Estimates from a network trained on simulations for real and hypothetical materials (not calculations).

an ML model of a dielectric-dependent hybrid + SOC run on K0.5Na0.5TaO3/PbSn0.25Ti0.75O3 on BiSc0.75In0.25O3(001) (remark: this method failed a lab check) finished: valence band offset (K₀.₅Na₀.₅TaO₃ relative to PbSn₀.₂₅Ti₀.₇₅O₃) = -0.89 eV